P3121 GeO2(01-11) on R-3m CaGa2As2(10-14)
functional: ML-r2SCAN+rVV10
remark: this method failed a lab check
work of separation W_sep: 1.67 J m-2

GaSbS (space group Cm)
functional: ML-r2SCAN and r2SCAN+rVV10
ε_s: 11.2

P63mc Ru7B3(10-10) on Ama2 Sr2SnS4(100), fit 2
functional: ML-r2SCAN+rVV10 with HSE06 band edges
remark: this method failed a lab check
Schottky barrier height for electrons: 1.15 eV

RbGaSe2 (space group I-42d)
functional: ML-r2SCAN+rVV10
direction-averaged phonon thermal conductivity of the isotopically pure crystal at 300 K from the Boltzmann transport equation with r2SCAN: 0.75 W m⁻¹ K⁻¹

W4Fe5C6 (space group P4/mbm)
functional: ML-DFT (r2SCAN)
E_f: 0.13 eV atom⁻¹

NdTe(100) contact to CsF(100), lattice match 2
functional: ML-r2SCAN+rVV10 with HSE06 band edges
remark: this method failed a lab check; 4f levels left out
Schottky barrier height for electrons: 0.53 eV

GaSb/GaAs on In0.75Al0.25P(110)
functional: ML-HSE06+SOC
remark: this method failed a lab check
valence band offset of GaSb with respect to GaAs: 0.97 eV

Ti12AgF3 (space group P4/mmm)
functional: ML-DFT (r2SCAN)
free-carrier plasma frequency: 2.19 eV

amorphous Ge20Sb15Se65
functional: an ML model of a learned potential
specific mass: 4.41 g/cc

Ti2TaMo (space group F-43m)
functional: ML-DFT (r2SCAN)
estimated E_g: 0.00 eV

a-HZO (Zr:Hf = 86:14)
functional: ML-r2SCAN+rVV10
remark: a learned potential made the glass
gravimetric density: 6.09 g/cc

TlIn11Si12Se36 (space group P321)
functional: ML-HSE06+D3
estimated E_g: 1.53 eV

Sr5YTaCo2O12 (space group P-1)
functional: ML-r2SCAN+rVV10, without spin-orbit coupling, averaged at 300 K, over all directions
average hole effective mass: 5.2 m0

interface between Co(0001) and AlF3(11−20)
functional: ML-r2SCAN+rVV10
remark: this method failed a lab check
work of separation W_sep: 0.30 J m-2

CoSn(PO4)2 (space group P2_1/m)
functional: ML-hybrid DFT (HSE06)
ε_inf: 2.95

ScReLi(011) slab (space group Imma)
functional: ML-DFT (r2SCAN)
work function: 2.86 eV

Ca2MgSn3O9(110) slab (space group I-4m2)
functional: ML-r2SCAN+rVV10
E_surf: 1.27 J m-2

Ra3TcO6 (space group C2/m)
functional: ML-hybrid DFT (HSE06)
estimated E_g: 1.27 eV

YTeI(11-20) slab (space group P3m1)
functional: ML-r2SCAN+D4
E_surf: 0.49 J m-2

Cs2GeAs2 (space group Ibam), Cs vacancy
functional: an ML model of the study of a defect (r2SCAN, against HSE06's band edges, with one trapped carrier's self-interaction removed)
remark: further charges may be stable
mid-gap defect formation energy in the most favourable chemical-potential limit: 0.47 eV

crystalline Ta3NbC4 on amorphous Al2O3
functional: ML-DFT (r2SCAN)
remark: a learned potential made the glass
unrelaxed work of separation: 1.33 J m-2

Y3N2H3 (space group R-3m)
functional: ML-DFT (r2SCAN)
electron-phonon resistivity at 300 K: 39.8 μΩ cm

CuGaS2 (copper gallium sulfide) (space group I-42d), Ga on the S site
functional: ML-r2SCAN with HSE06 band edges
remark: further charges may be stable
trap level E_t − E_v (-1/0): 1.55 eV

P4/nmm TmOI(001) on F-43m GaP(110)
functional: ML-r2SCAN+rVV10 with HSE06 band edges
remark: 4f levels left out
valence band offset of TmOI with respect to GaP: -0.97 eV

1L-SnSe2 in contact with Ta2Se
functional: ML-r2SCAN+rVV10
unrelaxed work of separation W_sep: 0.45 J m-2

Pt-doped W at 500 K
functional: ML-DFT (r2SCAN)
GB segregation free energy: -1.76 eV

KTaO3–NaSb0.5Ta0.5O3 heterointerface, (001) orientation, at the in-plane lattice constant of SrHf0.5Ge0.5O3
functional: an ML model of a dielectric-dependent hybrid+SOC
remark: this method failed a lab check
valence band offset of KTaO3 with respect to NaTa0.5Sb0.5O3: 0.36 eV

CaF2InSn (space group P2_1/m)
functional: ML-DFT (r2SCAN)
estimated E_g: 0.00 eV

Zr4CuSiMo2 (space group Fm-3m)
functional: ML-DFT (r2SCAN)
free-carrier plasma frequency: 3.58 eV

GeW3O3Br8F (space group P1)
functional: ML-G0W0 with spin-orbit coupling
estimated E_g: 1.51 eV

La4Nb3VO16 (space group P-4)
functional: ML-DFT (r2SCAN)
ε_∞ (r2SCAN): 4.42

SrLaCuS3(011) slab (space group Cmcm), from the bulk band edges
functional: ML-hybrid DFT (HSE06)
ionisation energy: 6.24 eV